Machine-learning estimates, not calculations

crystal; theory; remark; W_sep [J/m^2]
monoclinic ZrTe3(001)/rhombohedral KSmS2(10-14); ML-estimated r2SCAN+rVV10; this method failed a lab check: work of separation; 0.36
hexagonal Nb2GaC(10-10)/cubic MgAu(110); ML-estimated r2SCAN+rVV10; -; 1.88